Ce2CuPt3 (P6/mmm) | ML-r2SCAN | maximum local magnetic moment: 0.90 Bohr magnetons
PdAsIr4 (P21/c) | ML-r2SCAN | maximum local magnetic moment: 0.282 Bohr magnetons
Ti2V(PO4)3 (R-3c) | ML-HSE06 | maximum local magnetic moment: 2.27 Bohr magnetons
EuHg4P12Se (P-6) | ML-r2SCAN+rVV10 | maximum local magnetic moment: 6.9 Bohr magnetons
CuPd2ZrO6 (Cm) | ML-r2SCAN+U | maximum local magnetic moment: 0.65 Bohr magnetons
Mn2PdSc3 (P4/mmm) | ML-r2SCAN | maximum local magnetic moment: 3.84 Bohr magnetons
Li3Cr2(CO3)3Cl (Cc) | ML-r2SCAN+U | maximum local magnetic moment: 3.05 Bohr magnetons
SmFeAl4 (Pmma) | ML-r2SCAN (remark: 4f moments left out) | maximum local magnetic moment: 1.43 Bohr magnetons
Ti15MoS32 (R-3m) | ML-r2SCANh | maximum local magnetic moment: 1.23 Bohr magnetons
YMnInO5 (Pca21) | ML-r2SCAN+U | maximum local magnetic moment: 2.60 Bohr magnetons
Fr3CsU2Br12 (P21) | ML-r2SCAN+rVV10 | maximum local magnetic moment: 1.90 Bohr magnetons
AcZnNiGeRu4O2 (P-1) | ML-r2SCAN+U | maximum local magnetic moment: 0.89 Bohr magnetons